Surrogate-model predictions

## ZnO, Li–F complex (Liᵢ–Fᵢ)
ML-HSE06 results
association energy (neutral defects, > 0 is attractive): 2.77 eV

## low quartz (SiO₂), H–Cu complex (Hᵢ–Cuᵢ)
surrogate HSE06 results
association energy (neutral defects, > 0 is attractive): 4.11 eV